Pt(001) on BaO(001) (rock salt structure) | ML-r2SCAN+rVV10 with HSE06 band edges | ΦBn 1.6 eV
Ir(111) on Ga2O3(010) (β-gallia structure) | ML-r2SCAN+rVV10 with HSE06 band edges | ΦBn 1.4 eV
Ni (001) on CaZrO3 (001) | ML-r2SCAN+rVV10 with HSE06 band edges | ΦBn 1.9 eV
Sb (0001) on ZnO (10−10) | ML-r2SCAN+rVV10 with HSE06 band edges | ΦBn 0.4 eV